Rough figures, taken from calculations and perturbed at random.

This section concerns a defect pair of a magnesium substitutional on aluminum and a scandium substitutional on aluminum (Mg_{Al}–Sc_{Al}) in 2H-AlN, whose pair binding energy (neutral defects, energy cost of separating the pair) in approximate DFT-HSE06 is about 0.1 eV.
The approximate DFT-HSE06 value of the pair binding energy (neutral defects, energy cost of separating the pair) for a defect pair of a fluorine substitutional on oxygen and a sodium substitutional on tin (F_{O}–Na_{Sn}) in alpha-SnO (P4/nmm) is 0.8 eV.
When Ti in Rh at 400 K is treated with approximate DFT-r2SCAN, the intergranular segregation free energy is -0.11 eV.
As for V_{N}-mediated F_{N} diffusion in rock-salt ZrN (Fm3̄m), the highest transition state energy for dopant hopping with approximate DFT-r2SCAN comes out at about 1.0 eV.
The ΔΦBn for wide sample 4 of the a-Ti₀.₅₀(Si,Ge)0.50/Si₀.₅Ge₀.₅ interface with the Ge atom at film site 6 replaced by Sb (coordination shell of 5 Ti, 1 Ge and 1 Si), according to approximate HSE06 (Ansatz, unrelaxed), is about 0.1 eV.
For a defect pair of a nitrogen substitutional on arsenic and hydrogen at an interstitial site (N_{As}–Hᵢ) in ZB GaAs, we find the approximate DFT-HSE06 pair binding energy (N_{As}× + Hᵢ• ⇌ (N_{As}–Hᵢ)•, energy cost of separating the pair) to be about 1.10 eV.
For the valence-band edge of HfZrO₄ above that of ZrO₂ of P-1 HfZrO4(110) [baddeleyite (110)] on P21/c ZrO2(110), approximate r2SCAN+rVV10 with HSE06 band edges yields 0.00 eV.
For V_{Ru}-mediated Cr_{Ru} diffusion in hcp Ru (P6₃/mmc), approximate DFT-r2SCAN gives the vacancy formation energy as 2.94 eV.
At the approximate DFT-HSE06 level, the ΔE_seg (Al₀.₅Ga₀.₅As bulk → interface) for antimony substituted for arsenic at the interface of Al₀.₅Ga₀.₅As grown on GaAs(001) (1.56×10¹⁴/cm²) is about -0.16 eV.
In this work, the ΔE_seg (Al₀.₂₅Ga₀.₇₅N bulk → interface) for the Zn-for-Al or Zn-for-Ga substitution at the heterointerface of Al₀.₂₅Ga₀.₇₅N on (0001)-oriented GaN (2.85×10¹⁴/cm²) at the approximate DFT-HSE06 level is about 0.0 eV.
Property: [0 1 0] migration barrier; system: interstitial germanium diffusion in ordered crystalline InGaZnO₄ (P2/m, q = +4) (remark: In r2SCAN a form with the displaced host atom further from the guest, or the host further rearranged, lies up to 0.9 eV below the lowest compact form); approximate DFT-HSE06 value: about 0.87 eV.
Result for C migration by the interstitial mechanism in ZrSiO4 (I41/amd, zircon-type, charge -2), approximate DFT-HSE06 level, [1 0 0] migration barrier: 1.6 eV.
This section concerns a defect pair of an arsenic substitutional on silicon and a germanium substitutional on silicon (As_{Si}–Ge_{Si}) in 4H-SiC, whose pair binding energy (neutral defects, energy cost of separating the pair) in approximate DFT-HSE06 is about 0.07 eV.
The approximate DFT-r2SCAN number for the change in the band offsets of Si₀.₇₅Ge₀.₂₅ relative to Si of O (interstitial) at the boundary between the Si₀.₇₅Ge₀.₂₅ layer and the underlying Si(110) (1.19×10¹⁴/cm²) (remark: the alloy is an ordered stand-in) is about 0.00 eV.
Note that the approximate DFT-HSE06 pair binding energy (neutral defects, energy cost of separating the pair) for a defect pair of a gallium substitutional on zirconium and a strontium substitutional on zirconium (Ga_{Zr}–Sr_{Zr}) in monoclinic ZrO₂ (remark: the host may rearrange around Ga_Zr–Sr_Zr(0); the host may rearrange around Sr_Zr(0)) is 1.6 eV.
For a system consisting of 1L-InOBr/1L-phosphorene (remark: this method failed a lab check: barrier for holes), the approximate r2SCAN+rVV10 with HSE06 band edges valence-band edge of phosphorene above that of InOBr is about 2.53 eV.
Approximate PBE0 puts the (1-/0) charge transition level above the VBM for a defect pair of a zirconium substitutional on aluminum and a nitrogen-site vacancy (Zr_{Al}–V_{N}) in wurtzite AlN at 4.7 eV.
Modelling the N-for-As or N-for-P substitution at the heterointerface of In₀.₅Ga₀.₅P on (001)-oriented GaAs (1.56×10¹⁴/cm²) with approximate DFT-r2SCAN, one finds that the energy change on moving the impurity from the interior of GaAs to the interior of In₀.₅Ga₀.₅P is about -0.13 eV.
